Estimates, from a fitted model

Columns: ML-estimated shear modulus μ [GPa]; ML-estimated bulk modulus [GPa]; ML-estimated highest Raman-active frequency [cm⁻¹]; ML-estimated room-temperature thermal conductivity [W m⁻¹ K⁻¹]
CeB4.96Cl1.24 (space group Pm-3m) = 93, 137, 1100, 15.0
praseodymium orthotantalate (PrTaO₄) (space group Fm-3m, cubic) = 75, 158, 820, 2.60
BEuSb = 33.6, 50, 550, 4.36
HfC₀.₁₉₆N₀.₇₈₄ (space group Fm-3m, cubic) = 178, 269, 570, 54
Ti2Al0.5Pb0.5C = 102, 145, 650, 31.8
CdF₅Ga (space group C2/c, monoclinic) = 28.8, 59, 620, 3.23
Co₅Sc = 66, 150, 320, 29.9
Mg₂.₉₇Cd₀.₀₃Bi₂ = 13.4, 38.6, 240, 1.22
Mn3Sc2(GeO4)3 = 68, 155, 820, 3.87
Mg₀.₂Sn₀.₈ = 17.7, 45.6, 170, 29.7
Er₁₂Ni₀.₄₇Mg₄.₅₃ = 21.7, 45.6, 190, 4.05
Mg₃S₂ = 30.5, 60, 360, 16.3
I₄OS = 4.84, 9.0, 760, 0.96
Ba₂CaGa₂Sb₄ = 22.2, 38.3, 220, 0.92
AlMoSn = 81, 130, 370, 7.2
SrCuAs2O7 = 32.0, 62, 980, 2.49
Si₀.₄P₀.₆ = 55, 81, 530, 12.6
Ti₂AlC₀.₄N₀.₆ = 122, 160, 640, 29.4
CCr₂I = 46.4, 92, 710, 5.01
Ti3Si0.54Ge0.46C2 = 134, 172, 680, 31.4
FeNb₂O₈Tb = 65, 160, 850, 2.09
V₀.₇₅Fe₁.₂₅ (space group Pm-3m, cubic) = 84, 189, 340, 16.9
AlCNZr₃ = 113, 168, 600, 15.9
strontium arsenide (Sr₃As₂) = 20.4, 39.4, 180, 1.51
Ba₂NdO₆Ta (space group Fm-3m, cubic) = 62, 140, 810, 2.02
Lu₆Te₁₁Ti = 22.8, 40.0, 190, 0.87
Cu₆F₁₉Li₇ = 33.1, 58, 610, 2.65
HN5RbS = 7.9, 15.0, 2900, 1.37
As₅BaCaDy₃Mg = 38.8, 57, 280, 1.27
As₃Ge₃La = 33.9, 57, 250, 1.70
Y0.9Cd0.1CrO3 = 102, 204, 710, 3.54
Nb2InN = 85, 179, 560, 17.9